Values estimated by a neural network for known or invented materials (not simulated directly)

crystal; space group; theory; remark; result
Pd6InSb2; P-62m; ML-r²SCAN; -; formation enthalpy -0.47 eV/atom
amorphous Ca69Ge24B7; -; ML-r²SCAN; a learned potential made the glass; per-atom formation energy -0.22 eV/atom